Machine-learning estimates, not calculations

Calculations on Sb migration by the interstitial mechanism in CdTe (F-43m) (zinc-blende, charge -1) with ML-predicted r2SCAN yield a migration barrier of 0.69 eV.